Machine-learning estimates, not calculations

| Compound | Theory | Remark | Ideal work of separation [J m-2] |
|---|---|---|---|
| P63/mmc TaS2(0001) on P-4m2 InGaP2(100) [zincblende (110)] | ML-estimated r²SCAN+rVV10 | this method failed a lab check: work of separation | 0.45 |
| Pnnm CuSe2(001) on I4/mmm HfH2(112) | ML-estimated r²SCAN+rVV10 | - | 2.53 |
| HfIr$_3$(111) [Pm$\bar{3}$m]/V$_2$GaC(0001) [P6$_3$/mmc] junction | ML-estimated r²SCAN+rVV10 | - | 6.56 |
| P4/mmm NbRu(111) on C2/m Ga4GeO8(20-1) | ML-estimated r²SCAN+rVV10 | this method failed a lab check: work of separation | 1.52 |